Properties predicted by machine learning for known or invented materials

When the (202̄1) surface of WC in No. 187 is calculated with ML-r²SCAN, the surface energy per unit area is 3.75 J/m^2. When a hydrogen interstitial defect in CoCd₃Se₄ in No. 215 is calculated with ML-r2SCAN+rVV10 with HSE06 band edges (remark: further charges may be stable), the (0/+) thermodynamic transition level above the valence band edge is 1.41 eV. When KMgSrCl₅ in No. 15 is calculated with ML-r2SCAN+U+rVV10, the E_f is -2.40 eV per atom. We ran ML-HSE on Li₇In₂GaTe₇ in No. 1 and found that its estimated band gap Eg is 1.99 eV. When PdCu₃/GaSb(110) is calculated with ML-r²SCAN, the interface energy E_int is 0.42 J/m^2. We ran ML-r2SCAN+rVV10 on R-3m PdCoO2(01-12) on R3m Sb2TeSe2(0001) (remark: this method failed a lab check) and found that its ideal work of separation is 0.60 J/m^2. We ran ML-r²SCAN on Mg2Ti4CN in P-3m1 and found that its estimated band gap Eg is 0.00 eV. We ran ML-HSE on LuTiNbO₆ in No. 14 (remark: without LO-TO splitting) and found that its highest-frequency Γ mode without LO–TO splitting is 849 cm⁻¹. We ran ML-r2SCAN+rVV10 with HSE06 band edges on a vacancy on the gallium sublattice in Ga₂GeTe₃ in No. 160 (in the growth regime where the defect forms most readily) (remark: further charges may be stable) and found that its defect formation enthalpy with the Fermi energy at midgap is 0.36 eV. When the junction between PbHfO₃ and Y₀.₅Bi₀.₅Al₀.₂₅Sc₀.₇₅O₃ grown on KTa₀.₇₅Nb₀.₂₅O₃(001) is calculated with an ML model of a dielectric-dependent hybrid + spin-orbit coupling (remark: this method failed a lab check), the ΔEv (PbHfO₃ relative to Y₀.₅Bi₀.₅Al₀.₂₅Sc₀.₇₅O₃) is -0.18 eV. We ran ML-r²SCAN on the (116) surface of ScRhAl4 in I4/mmm and found that its work function φ is 4.22 eV. When BiAu₃Te₄ in No. 166 is calculated with ML-r2SCAN+rVV10, the ħω_p is 5.32 eV.